A machine-learned model estimated all of the following values to approximate the stated functional; they are not calculations or measurements. Some random noise has been added.

With exchange and correlation described by estimated r2SCAN, the relaxed separation work for Al(111) in contact with Hf-ended HfB2(0001) (aluminium diboride structure) across an interface containing B at 0.44 monolayer coverage (remark: not checked against measurements) is 3.3 J/m².
In the case of a complex of substitutional Na on the Sr site and Te substituting for O at nearest-neighbour separation in tetragonal SrTiO3 (remark: all defects neutral), the defect-pair binding energy from estimated HSE06 is 1.34 eV.
What does estimated r2SCAN+rVV10 give for the relaxed work of separation (impurity left on the energetically preferred surface) of the In(101)-on-Al-ended LiAlO2(101) (γ-LiAlO2 structure) interface carrying 1.4e15 F atoms per square centimetre (remark: this method failed a lab check: a work of adhesion's change between two substrates)? about 1.87 J/m².
Evaluating the relaxed work of separation (cost per unit area of detaching the film, with the impurity on the more favourable face) for the Nb(110)/tetragonal zirconia-type ZrO2(101) boundary decorated with N at a coverage of 1/4 ML (remark: this method failed a lab check: a work of adhesion's change between two substrates) with estimated r2SCAN+rVV10 gives 1.9 J/m².
The estimated HSE06 data give the pairing energy (isolated neutral defects minus neutral pair, positive if bound) for a pair of adjacent defects in La2O3 (P-3m1) comprising an interstitial W atom and Bi substituting for La as 1.89 eV.
